| Formula | Symmetry | Functional | Result |
|---|---|---|---|
| Rb$_{2}$NaLiO$_{2}$ | Ibam, #72 | ML-r2SCAN+rVV10 | hole effective mass 4.2 mₑ |
| MgAl$_{3}$SbO$_{8}$ | R-3m, #166 | ML-DFT-r2SCAN | hole effective mass 3.5 mₑ |
| HfCr$_{2}$O$_{5}$ | C2/m, #12 | ML-r2SCAN+U | hole effective mass 6.5 mₑ |
| Li$_{2}$CuI$_{4}$ | I-42m, #121 | ML-r2SCAN+U+rVV10 | hole effective mass 1.85 mₑ |
| KReO$_{3}$S | P-1, #2 | ML-DFT-r2SCAN | hole effective mass 8.0 mₑ |
| Ba3Be2Al4MoO14 | P222 | ML-DFT-r2SCAN | hole effective mass 6.5 mₑ |
| Sr$_{3}$Ca$_{3}$Br$_{4}$O$_{4}$ | C2/c, #15 | ML-r2SCAN+rVV10 | hole effective mass 7.4 mₑ |
| Ga$_{5}$Si$_{2}$As$_{5}$Te$_{4}$ | C222, #21 | ML-r2SCAN+rVV10 | hole effective mass 0.44 mₑ |
| CaLaTi$_{2}$O$_{6}$ | P2, #3 | ML-r2SCAN+U | hole effective mass 3.4 mₑ |
| lanthanum niobate | I4$_{1}$md, #109 | ML-r2SCAN+rVV10, averaged at 300 K | direction-averaged hole mass 2.37 mₑ |
| La$_{2}$Cu$_{2}$O$_{5}$ | C2/c, #15 | ML-r2SCAN+rVV10 | hole effective mass 3.15 mₑ |
| CsTiReN$_{4}$ | R-3m, #166 | ML-r2SCAN+rVV10 | hole effective mass 1.34 mₑ |
| ZrGa7Cu7F46 | Pna21 | ML-DFT-r2SCAN | hole effective mass 23.5 mₑ |
| C$_{20}$H$_{10}$O$_{4}$ | P-1, #2 | ML-r2SCAN+rVV10 | hole effective mass 5.0 mₑ |
| Cd$_{2}$InGaAg$_{2}$Te$_{6}$ | C2, #5 | ML-DFT-r2SCAN | hole effective mass 0.52 mₑ |
| CaBiBS$_{4}$ | P2$_{1}$, #4 | ML-r2SCAN+rVV10 | hole effective mass 1.37 mₑ |
| LiLa$_{2}$VO$_{6}$ | C2, #5 | ML-DFT-r2SCAN | hole effective mass 3.9 mₑ |
| KNaSrBr$_{4}$ | C2, #5 | ML-r2SCAN+rVV10 | hole effective mass 3.09 mₑ |
| SrMg$_{2}$Br$_{6}$ | C2/m, #12 | ML-r2SCAN+rVV10 | hole effective mass 1.82 mₑ |
| Cs$_{2}$RuO$_{3}$ | P-62c, #190 | ML-r2SCAN+rVV10 | hole effective mass 26.0 mₑ |
| C$_{13}$H$_{14}$FIO$_{2}$ | P-1, #2 | ML-r2SCAN+rVV10 | hole effective mass 8.8 mₑ |
| Mn$_{2}$PO$_{5}$ | C2/c, #15 | ML-r2SCAN+U | hole effective mass 4.1 mₑ |
| Mg(CaO)$_{2}$(PO$_{4}$)$_{2}$·4H$_{2}$O | Cc, #9 | ML-r2SCAN+U | hole effective mass 18.4 mₑ |
| CdUO4 | Cmmm | ML-r2SCAN+rVV10 | hole effective mass 2.11 mₑ |
| PbCeMo$_{2}$O$_{8}$ | R3m, #160 | ML-DFT-r2SCAN | hole effective mass 16.4 mₑ |
| BaMg$_{3}$(CO$_{3}$)$_{4}$ | R32, #155 | ML-DFT-r2SCAN | hole effective mass 7.3 mₑ |
| MgZr(BO$_{3}$)$_{2}$ | R-3, #148 | ML-DFT-r2SCAN | hole effective mass 2.30 mₑ |
| cubic K3SmSb2 | Ia-3, #206 | ML-r2SCAN+rVV10 | hole effective mass 4.2 mₑ |
| AgPdPO4 | Imma | ML-DFT-r2SCAN | hole effective mass 1.94 mₑ |
| CsK3Ti2Ag4S8 | C222 | ML-r2SCAN+rVV10 | hole effective mass 0.89 mₑ |
| C24H34N2O2Si2 | P-1 | ML-r2SCAN+rVV10 | hole effective mass 9.3 mₑ |
| C10H16NiO14 | P2/m | ML-r2SCAN+rVV10 | hole effective mass 5.4 mₑ |